Estimates, from a fitted model

Columns: ML-estimated Debye temperature [kelvin]; ML-estimated volume per atom [Å³]
LiGe₂Fe is 371, 14.3
Hf₅Si₄ is 366, 17.5
YSb2Cu2S2O4 is 287, 15.8
Cd₀.₉₅Co₀.₀₅F₂ is 320, 13.1
Rh₀.₉Ru₀.₁ is 462, 13.8
Ga₀.₉₅Fe₀.₀₅Sb is 263, 28
ErNiP is 347, 16.4
NdNi2O2C is 390, 12.2
Li2BO3 is 614, 9.2
EuCr₀.₈₄Fe₁.₁₆As₂ is 241, 18.9
Ti₁.₀₃Se₁.₆S₀.₄ is 243, 21
Mg₃Sb₁.₉₈Se₀.₀₂ is 228, 26
LuAl5Co is 494, 16.8
Ni₆P₆N is 433, 12.4
Fd3̄m BaCo₂ is 177, 19.9
K₀.₉₉Tl₀.₀₁GaS₂ is 244, 25
Ag₃Ce₂Si₅ is 326, 19.3
RbBSe2 is 139, 30
Ni₄Sb₈.₁₉Sn₃.₈₁ is 238, 23
Co₀.₈Pb₀.₂BaBO₄ is 351, 13.1
CsSe3 is 129, 34
Gd0.08Ru0.92S1.9 is 487, 15.5
Ce₅Ru₃Ga₂ is 179, 23
Mo₀.₉₇Zr₀.₀₃B₂ is 770, 8.6
Na₃CuTe₂ is 192, 28
VGeBr₄ is 148, 28
P4/mbm Ti₃Si₂ is 593, 15.3
RbFe₂B₃ is 431, 13.7
Ti₀.₈₈Ge₀.₁₂ is 406, 17.0
Zn2Os2O7 is 476, 10.9
NaTl₆BiTe₃Se₂ is 125, 31
P6₃/mmc Zn₀.₉₆Ga₀.₀₄ is 332, 15.2